ML estimates for possibly hypothetical materials (not simulated directly).

YMgPd₂Be (space group Imm2) by ML-r2SCAN meta-GGA => ε″ (interband, 2 eV) 10.2
Mg₂B₂Ir₃Pd (space group Cmcm) by ML-r2SCAN meta-GGA => ε″ (interband, 2 eV) 16.6